formula & space group & method & direct absorption at 589 nm [per μm] \\
\hline
LaBiOTe2 & P4/nmm & ML-r2SCAN shifted to the HSE06 gap + spin-orbit coupling & 62.0 \\
Ba$_{4}$Si$_{2}$O$_{7}$F$_{2}$ & Pnma & ML-r2SCAN shifted to the HSE06 gap & 0.0 \\
Rb$_{3}$LuV$_{2}$O$_{8}$ & R$\bar{3}$ & ML-r2SCAN shifted to the HSE06 gap & 0.0 \\
K$_{2}$SnTeS$_{2}$ & P2$_{1}$/c & ML-r2SCAN+rVV10 shifted to the HSE06 gap & 0.0 \\